Output of a DFT surrogate for real and hypothetical materials:

ML-r2SCAN gives Sc5Sn2B8 (P-3m1) an estimated band gap of 0.0 eV.

ML-r²SCAN+rVV10 with HSE06 band edges gives orthorhombic Bi2TeO5(100) deposited on tetragonal ZnGeAs2(101), fit 2 a valence offset (film less substrate) of -2.0 eV.

ML-r²SCAN with HSE06 band edges predicts that Mg vacancy in Mg2(Se2O5)(SeO3) (P-1) (in the growth that favours it most) (remark: further charges may be stable) has a formation energy with Fermi level in mid gap of 1.4 eV.

ML-PBEsol+SOC predicts that HfTc3SnPPt (P3m1) has a resistivity at 300 K of 89 μΩ cm.